Estimates, from a fitted model

For each compound: ML-estimated mean atomic volume [Å^3]; ML-estimated θ_D [kelvin]; ML-estimated energy of formation [eV per atom]; ML-estimated room-temperature thermal conductivity [W/(m K)]; ML-estimated coefficient of linear thermal expansion [10⁻⁶/K]
NaSb2F7 (P2_1/c, #14) 16.07 220 -2.52 0.94 26.2
EuAgSeO 18.81 220 -1.87 1.43 14.5
NaNb4Tl3P1.99As0.01O17 14.47 350 -2.44 1.12 10.5
Rb2CdI4 45.6 99 -1.32 0.467 34.3
Hf6TlSb4 (C2/c, #15) 21.7 230 -0.62 6.1 10.1
NaB5O8 10.60 510 -2.65 3.76 19.5
K6Si3BF21 14.73 270 -3.39 1.41 32.1
BaSi1.8Ge0.2 (Pnma) 28.3 300 -0.49 1.17 12.1
InAuAs2Se6 24.9 170 -0.22 0.80 14.3
Mn7Cl5 19.21 270 -0.85 2.21 25.6
LiTeO3F 11.93 390 -1.74 3.59 19.3
HoCo3O2 12.07 370 -1.55 8.0 12.1
PdH18La6P2O6Br2 13.28 300 -1.45 1.71 18.1
Zn3Mo3Ru6F2O12 (P2_12_12_1, #19) 11.65 360 -1.34 3.85 7.8
Cr3AsO 12.51 370 -0.80 6.8 11.8
CdNNa6O5PRb4 19.50 270 -1.26 0.99 25.7
AlPd3 14.33 330 -0.67 44.2 12.7
MgInPd3 16.08 260 -0.66 58 14.9
Bi0.46Sb1.54Se2.88S0.12 (Pnma, #62) 27.1 170 -0.26 0.60 18.0
Zn4NaSi3S10Cl 21.6 310 -1.05 1.28 11.9
Ba2NSb2 31.8 180 -0.86 0.98 16.3
Te0.92P0.08RuO4 13.07 320 -1.19 2.44 11.3
TbNi7B3 10.78 450 -0.42 22.2 10.4
Sm2AgGe3 21.5 300 -0.72 9.3 13.4